Estimates, from a fitted model

For each compound: ML-estimated shear modulus [gigapascals]; ML-estimated thermal conductivity [W/mK]
BiNd6O13V: 52 1.3
CrCoO: 79 7.0
KBaF3: 19.4 2.4
Cr2Si: 125 9
Rh2Mn3Si3O12: 71 3.9
molybdenum monocarbide (MoC): 238 130
YbNi3Al9.18P0.05: 72 28
LaAl0.59Ni4.41 [P6/mmm]: 57 22
Y4C3: 35.0 4.2
BaMg2V4C4: 77 6.8
Cd4Si3Ti: 38.9 16
NaSrCl3: 12.7 1.2
CaCo1.5Fe0.5As2: 41.8 10
BRh2: 73 20
Sc2NiI8: 8.8 0.76
Al2CaO7Sm2: 109 3.3
CDy2Mg: 30.4 13
LiNb2S: 59 17
C2Ce3FeSc2Si3: 56 2.4
TaB0.384Si1.536: 132 28
AlN3Sc4: 109 27
KAl3F10: 47.1 4.5
HHf3: 60 21
CrTa5: 74 26
B6C3MnTb2: 128 18
Ge6NiPt: 48.1 14
NiV0.05Cr0.95Co: 93 23
FeF [P63/mmc]: 31.2 9
GaNaO6Sn2 [C2/c]: 65 6.7
Hf1.3Co2Si1.7: 123 8.0
Cu2Ga0.06Ge0.94Se3: 21.9 1.6
Mg2.2Cd0.8Al2Si3O12 [Ia-3d]: 91 3.3